# Surrogate-model predictions for materials that may not exist

lithium praseodymium selenide (LiPrSe4) in P4/nbm, (101)-oriented surface, from the bulk band edges | ML-r2SCAN+rVV10 (remark: 4f levels left out) | IP 4.7 eV
ZnBeTe2 in Pmn21, Li on Be's site | ML-HSE (remark: further charges may be stable) | transition level ε(−/0) measured from the VBM 0.0 eV
yttrium silicide (YSi4) in P4/mbm, silicon vacancy hopping, path: the easiest | ML-r2SCAN on a learned potential's paths | migration barrier Em 0.4 eV
a-Hf0.9Be0.1O1.9 in contact with single-layer MoTe2 | ML-r2SCAN with hybrid band edges (remark: a learned potential made the glass; this method failed a lab check) | CBM of the insulator relative to the semiconductor 1.8 eV
intermetallic MnZn3 in P63/mmc, (0001)-oriented surface | ML-r²SCAN | surface energy σ 1.0 J m-2
YPtSb(110) [F-43m] with a TbPO4(100) [I41/amd] overlayer | ML-r2SCAN+rVV10 with HSE06 band edges (remark: 4f levels left out) | VBM of the film relative to the substrate -5.0 eV
Bi2GeO5(110) [Cmc21] with a KBr(110) [Fm-3m] overlayer | ML-r2SCAN+rVV10 with HSE06 band edges | VBM of the film relative to the substrate -0.2 eV
single-layer SnS2 supported on Pt(111) | ML-r2SCAN+rVV10 | ideal work of separation (unrelaxed) 1.7 J m-2
glassy C0.67Ni0.19Al0.14 (ρ = 2.395 g/cm³) | ML-r2SCAN+rVV10 (remark: a learned potential made the glass) | elastic modulus (E) 216 GPa
Pt-doped Al at 550 K | ML-r²SCAN | grain boundary segregation free energy -0.6 eV
Ag2GeF7 in C2/c | ML-HSE | predicted energy gap 1.1 eV
glassy silicon lanthanum zirconium oxynitride (Si0.73La0.19Zr0.08O0.586N0.879) | ML-r2SCAN+rVV10 (remark: a learned potential made the glass) | elastic modulus (E) 139 GPa
single-layer MoSSe (S side down) supported on TiS2 | ML-r2SCAN+rVV10 with HSE06 band edges (remark: this method failed a lab check) | Ec − EF at the interface 1.4 eV
Li3Mn4P6HO23 in P-1 | ML-r2SCAN+U | electron effective mass 3 m_0
intermetallic RhPd3 in P63/mmc, (10-12)-oriented surface | ML-r²SCAN | workfunction 4.9 eV
bismuth iron oxide (BiFe3O6) in C2/c | ML-r2SCAN+U | shear elastic modulus 50 GPa